# Properties predicted by machine learning (not first-principles results)

ML-HSE06 run on ZnCu2SiOS3 (Cm) finished: estimated VBM–CBM gap = 2.29 eV
ML-r2SCAN+rVV10 run on a-Zr49Te22Se29 (remark: a learned potential made the glass) finished: mass density (ρ) = 6.08 g/cm^3
ML-BEEF-vdW, on RPBE's structures run on Ru3Co2Si5 (ruthenium cobalt silicide) (R3m), (10-11) facet finished: BEEF-vdW adsorption energy of CO = -1.56 eV
ML-r2SCAN run on ZrIBr(01-18) slab (R3m) finished: valence band maximum below the vacuum level = 3.96 eV
ML-r2SCAN+rVV10 run on amorphous C38N14Si48 at 2.462 g/cm³ (remark: a learned potential made the glass) finished: formation energy relative to the pure elements = 0.04 eV atom⁻¹
ML-r2SCAN run on Cu2AgSn (P63/mmc) finished: Drude plasma energy ħΩ_p = 6.76 eV
an ML model of the study of adsorption in HSE06+D4 (starting from r2SCAN's structures) run on intermetallic BaRh9Al4(01-12) slab (R-3m) finished: ΔE_ads(OH) at the HSE06-D4 level = -1.01 eV
ML-r2SCAN+rVV10 run on Sn2Zn22NaCsSe20Cl10 (R3) finished: static dielectric constant ε0 = 10.4
ML-r2SCAN with HSE06 band edges run on intermetallic SrCaSn (Pnma), La-on-Sr substitution (remark: further charges may be stable) finished: (+/0) charge transition level above the VBM = 0.67 eV
ML-r2SCAN run on SrGeTeO6(2-1-12) slab (P312) finished: surface energy γ = 1.05 J/m^2
ML-r2SCAN+rVV10 run on 1L PdSe2 supported on 1T-TaSe2 finished: unrelaxed W_sep = 0.28 J/m^2
ML-r2SCAN+U run on V4TiSrS5O5 (Cccm), at 300 K finished: monoisotopic lattice thermal conductivity = 3.8 W/mK
ML-r2SCAN+rVV10 run on HfZnF6 (hafnium zinc fluoride) (P2/c) finished: bulk modulus = 54 GPa
ML-r2SCAN run on Zr3PtB2 (P63/mmc), neutral B vacancy, B-rich finished: E_form = 1.93 eV
ML-r2SCAN run on intermetallic NbAgLa (Cmme) finished: estimated VBM–CBM gap = 0.00 eV
ML-r2SCAN run on amorphous Co36Fe47Ta11Ga6 (remark: a learned potential made the glass) finished: mass density (ρ) = 9.61 g/cm^3
ML-r2SCAN run on intermetallic Sr2In3Sn(5 1 -2) slab (Cm) finished: workfunction = 3.45 eV
ML-r2SCAN+rVV10 run on a-Ta53Ge8As39 (remark: a learned potential made the glass) finished: mass density (ρ) = 11.77 g/cm^3
ML-r2SCAN run on Ir (Fm-3m), isolated Se solute atom finished: solution energy relative to the elemental solute = 2.83 eV
ML-r2SCAN run on intermetallic Ca2Au7In12(20-21) slab (P-6) finished: surface energy γ = 0.64 J/m^2
ML-r2SCAN run on Sr3Ca on top of a-HfSiO4 (remark: a learned potential made the glass) finished: rigid work of separation = 2.69 J/m^2
ML-r2SCAN+rVV10 run on Sn10Sr4Ba6Sb15As5 (Cm) finished: G = 19.4 GPa
ML-r2SCAN run on amorphous SiO2/HfO2 with a mixed-oxide dipole layer (75% Ga, 25% Sn) (remark: a learned potential made the glass; this method failed a lab check; the HfO2 is largely crystalline) finished: Vth change = 0.082 V
ML-r2SCAN run on Ti3Sb/β-Ga2O3 (001) Schottky junction finished: energy per unit interface area = -3.22 J/m^2